# Properties predicted by machine learning for materials that may not exist

ML-HSE gives Al₆NiO₈ (I422) an estimated band gap of 2.42 eV.